Learned estimates of DFT results for known or invented materials (not first-principles results).

With ML-DFT-r2SCAN, we obtain for PdPtMg6 [P-6m2] a daylight through a 10 nm film of 39.6 %.

With ML-r2SCAN+rVV10, we obtain for the Zr3Al3C5(0001)/B13C2(0001) interface a contact potential of -2.24 eV.

Calculations on B8H12CdN8O4 [P2_1/c] with ML-r2SCAN+rVV10 yield a hole density of states mass of 5.4 m_e.

With ML-r2SCAN+rVV10, we obtain for Cmc21 BaMgF4(010) on P63/mmc MoS2(0001), fit 2 a shortest distance across of 2.96 Å.